These calculated values have been blurred a little, so none is exact

- α-Al2O3 (R-3c), vacancy of O next to a vacancy of O: approximate HSE06 binding energy (positive if they attract) (v_O(+1) + v_O(+1) → v_O–v_O(+2)) 0.15 eV